These calculated values have been blurred a little, so none is exact.

For the work of separation with slabs frozen at the interface geometry for a Mn$_3$Hf gate electrode on amorphous hafnium oxide (remark: a learned potential made the glass), the approximate r2SCAN value is about 3.57 J m-2.
What does approximate HSE06 give for the metastable E$_c$ − ε(−1/−2) of interstitial N in monoclinic HfO2 (P21/c) (remark: N_i can rearrange into a lower defect)? 1.14 eV.
Within approximate HSE06, the barrier height for electrons going from Si$_{0.25}$Ge$_{0.75}$ to Ge for the interface of Ge on Si0.25Ge0.75(001) (remark: the alloy is an ordered stand-in) comes to 0.07 eV.
The approximate HSE06 value of the E$_{bind}$ (Fermi level at the valence band maximum, > 0 is attractive) for a defect pair of a Ga antisite on the As site and an O-on-As substitution in zincblende GaAs is 0.07 eV.
